Surrogate-model predictions for materials that may not exist.

When Co$_3$CrN$_4$ in I-42m is calculated with ML-r2SCAN, quasi-harmonic to first order, the average linear CTE at 300 K (r2SCAN) is 4 ppm/°C.
When Mg$_{16}$TcAs$_7$N$_{24}$ in P1 is calculated with ML-r2SCAN, quasi-harmonic to first order, the average linear CTE at 300 K (r2SCAN) is 5 ppm/°C.
We ran ML-r2SCAN, quasi-harmonic to first order on FeSbO$_4$ in I4$_1$md and found that its average linear CTE at 300 K (r2SCAN) is 5 ppm/°C.
We ran ML-r2SCAN, quasi-harmonic to first order on HgGeSb$_2$ in I-42d and found that its average linear CTE at 300 K (r2SCAN) is 8 ppm/°C.
We ran ML-r2SCAN meta-GGA on Zr$_3$Si$_3$Sn$_3$Rh$_8$ in P-6m2 and found that its mean linear CTE at 300 K is 9 ppm/°C.
When Gd2GeO5 in P21/c is calculated with ML-r2SCAN meta-GGA, the mean linear CTE at 300 K is 7 ppm/°C.
When Sr$_2$Ag$_5$Ga$_3$ in P4mm is calculated with ML-r2SCAN, quasi-harmonic to first order, the average linear CTE at 300 K (r2SCAN) is 19 ppm/°C.
When Be$_{12}$ZnSi$_3$O$_{19}$ in P4/mmm is calculated with ML-r2SCAN+U, the mean linear CTE at 300 K is 4 ppm/°C.